Rough figures, taken from calculations and perturbed at random

monoclinic HfO2, complex of interstitial H and a N interstitial | approximate HSE06 (remark: H_i–N_i can rearrange into a lower defect) | transition level above valence band (+2/0) 1.85 eV